an ML model of a dielectric-dependent hybrid with spin–orbit coupling gives the LaAl$_{0.5}$Y$_{0.5}$O$_3$/PbTiO$_3$ heterojunction on KTaO$_3$(001) (remark: this method failed a lab check) a conduction-band offset (PbTiO$_3$ minus LaAl$_{0.5}$Y$_{0.5}$O$_3$) of -3.21 eV.
ML-r²SCAN predicts that Ba$_2$HfOS$_3$ (P1) (at 300 K) has a phonon thermal conductivity of the isotopically pure crystal of 1.87 W m-1 K-1.
ML-HSE06 predicts that MgBe$_7$O$_8$ (P3m1) has an optical permittivity ε$_{opt}$ of 2.86.
ML-r2SCAN+rVV10 predicts that a (101)-oriented In$_3$AlSb$_4$ surface (I-42m) (from the bulk band edges) has an ionisation energy of 4.67 eV.
ML-r²SCAN predicts that AgNiF3 (Pnma) has a B$_0$ of 101 GPa.
ML-r2SCAN+rVV10 predicts that Ca$_3$Au$_3$Bi$_4$ (Pbca) has a shear modulus of 21.1 GPa.
ML-r²SCAN gives Y$_2$Rh$_2$Al$_3$ (C2/m) a plasma frequency of 3.88 eV.
ML-r2SCAN+rVV10 predicts that Ag(100)/CaMg$_2$Bi$_2$(0001) (remark: this method failed a lab check) has an interfacial work of separation of 1.21 J m⁻².
ML-HSE06 gives calcium magnesium tungstate (Ca$_2$MgWO$_6$) (I4/m) an optical permittivity ε$_{opt}$ of 3.88.
ML-PBEsol with spin–orbit coupling predicts that LaSbO (P21/m) has an intrinsic resistivity at 300 K of 40.5 μΩ-cm.
ML-GW (G0W0@r2SCAN) predicts that KB$_5$O$_7$(OH)$_2$ (P2$_1$/c) has a predicted energy gap of 9.66 eV.
ML-HSE06 predicts that K$_2$Rb$_2$PuSe$_4$ (C2/m) has a predicted energy gap of 1.32 eV.
ML-r²SCAN predicts that SrPdSi (Pmma) has an intrinsic resistivity at 300 K of 37.8 μΩ-cm.
ML-DD-RSH-CAM predicts that K on Ba's site in Ba2Sc2(B2O5)(BO3)2 (C2/c) (remark: further charges may be stable) has a charge-state transition level (0/1-) referenced to the VBM of 1.87 eV.
ML-r2SCAN+rVV10 with HSE06 band edges gives P63/mmc Zn(0001) on I-42d CuAlTe2(110), fit 2 (remark: this method failed a lab check) an electron Schottky barrier of 1.39 eV.
ML-r²SCAN gives Ca-doped Cu at 800 K a grain boundary segregation free energy of -1.33 eV.